Surrogate-model predictions

WO3(001) (monoclinic tungsten trioxide structure) covered by NiAl(110) by ML-predicted r2SCAN+rVV10 (remark: this method failed a lab check: a work of adhesion's change between two substrates) => work of separation 1.2 J/m²